{"formula": "CdZnTe₂", "sg": "I-42d", "case": "Cu_Zn center", "xc": "ML-DD-RSH-CAM", "remark": "further charges may be stable", "(0/+) CTL above the VBM [eV]": 0.09}
{"formula": "SrMoO₄", "sg": "P2₁/c", "case": "La_Sr center", "xc": "ML-r2SCAN with HSE06 band edges", "remark": "further charges may be stable", "(0/+) CTL above the VBM [eV]": 4.76}
{"formula": "RuW₂Se₄", "sg": "P4₃32", "case": "Vac_Se center", "xc": "ML-HSE06", "remark": "further charges may be stable", "(0/+) CTL above the VBM [eV]": 0.45}
{"formula": "monoclinic Na₃ScF₆", "case": "O_F center", "xc": "ML-r2SCAN with HSE06 band edges", "remark": "further charges may be stable", "(0/+) CTL above the VBM [eV]": 2.13}
{"formula": "AgInS₂", "sg": "I-42d", "case": "Inᵢ center", "xc": "ML-HSE06", "remark": "further charges may be stable", "(0/+) CTL above the VBM [eV]": 1.48}
{"formula": "CuB₃P₂Te₂", "sg": "P-4m2", "case": "Te_P center", "xc": "ML-HSE06", "remark": "further charges may be stable", "(0/+) CTL above the VBM [eV]": 0.91}
{"formula": "LuSc₇Al₂₄N₃₂", "sg": "Cmm2", "case": "Vac_N center", "xc": "ML-r2SCAN with HSE06 band edges", "remark": "further charges may be stable", "(0/+) CTL above the VBM [eV]": 3.42}
{"formula": "CuInGe₂P₄", "sg": "P2₁2₁2₁", "case": "Vac_P center", "xc": "ML-r2SCAN+rVV10 with HSE06 band edges", "remark": "further charges may be stable", "(0/+) CTL above the VBM [eV]": 0.24}
{"formula": "CdZn2Se3", "sg": "Cc", "case": "Se on Zn's site", "xc": "ML-r2SCAN with HSE06 band edges", "remark": "further charges may be stable", "(0/+) CTL above the VBM [eV]": 0.59}
{"formula": "TlAlAs2S5", "sg": "P1", "case": "S on As's site", "xc": "ML-HSE06", "remark": "further charges may be stable", "(0/+) CTL above the VBM [eV]": 0.86}
{"formula": "Na₇NbO₆", "sg": "P2₁3", "case": "F_O center", "xc": "ML-r2SCAN with HSE06 band edges", "remark": "further charges may be stable", "(0/+) CTL above the VBM [eV]": 3.66}
{"formula": "Ba2MgGe2O7", "sg": "P-421m", "case": "Ti on Mg's site", "xc": "ML-r2SCAN with HSE06 band edges", "remark": "further charges may be stable", "(0/+) CTL above the VBM [eV]": 4.74}
{"formula": "TlBaSeBr", "sg": "R-3m", "case": "interstitial Br", "xc": "ML-r2SCAN+rVV10 with HSE06 band edges", "remark": "further charges may be stable", "(0/+) CTL above the VBM [eV]": 0.69}
{"formula": "ScAlN₂", "sg": "Pna2₁", "case": "Naᵢ center", "xc": "ML-DD-RSH-CAM", "remark": "further charges may be stable", "(0/+) CTL above the VBM [eV]": 4.41}
{"formula": "ZrO₂", "sg": "P2₁/c", "case": "Pd_Zr center", "xc": "ML-HSE06", "remark": "further charges may be stable", "(0/+) CTL above the VBM [eV]": 0.60}
{"formula": "CaYCuTeSe₂", "sg": "Cmcm", "case": "Cr_Ca center", "xc": "ML-r2SCAN+rVV10 with HSE06 band edges", "remark": "further charges may be stable", "(0/+) CTL above the VBM [eV]": 0.11}